Estimated by a model fitted to DFT

At the ML-estimated r²SCAN+rVV10 level, Cmcm TaB(111) on I-42d AgInSe2(110) (remark: this method failed a lab check: work of separation) shows a work of interfacial separation of 1.68 J m⁻².